Surrogate-model predictions for materials that may not exist

Formula; Symmetry; Method; Elastic constant (C13) [GPa]
erbium(III) chloride; C2/m; ML-r2SCAN+rVV10; 6
CrLa6O12; R-3; ML-r2SCAN; 86
Mn4GeAu3; Pmm2; ML-r2SCAN; 85
C18H16CoCl6O2U2; P-1; ML-r2SCAN+rVV10; 12